crystal	space group	theory	result
cubic TiMnIrGe	F-43m, #216	ML-r2SCAN	electron density-of-states effective mass 1.63 m0
monoclinic Ba2ThH8	Cm, #8	ML-r2SCAN	density of states effective mass of holes 2.55 m0
Fm-3m Co2FeAl(110) on Pnma Sr3SiO(100)	-	ML-r²SCAN+rVV10	shortest nearest-neighbour distance across the interface 2.51 Å
CsRbCa2Sb2	P4mm	ML-r²SCAN+rVV10	ab-plane effective electron mass 0.37 m0